Estimated by a model fitted to DFT

formula & space group & case & method & remark & result \\
\hline
fluorite-type CaF2 & - & vanadium diffusing interstitially, triply positive & ML-predicted HSE06 hybrid DFT & - & migration barrier 2.02 eV \\
4H-SiC & P63mc & nearest-neighbor Li_i–H_Si pair & estimated HSE06 hybrid DFT & - & E_bind ((H_Si–Li_i)′′ from H_Si′′′ + Li_i•, positive means attraction) 3.34 eV \\
zinc-blende CdTe & - & Ta diffusing interstitially, triply positive & surrogate r2SCAN meta-GGA & - & migration barrier 1.31 eV \\
o-HfO2 & Pca21 & nearest-neighbor Ta_Hf–Cd_Hf pair & ML-estimated HSE06 hybrid DFT & shallow levels aren't counted & (0/-1) thermodynamic transition level above the valence band edge 1.03 eV \\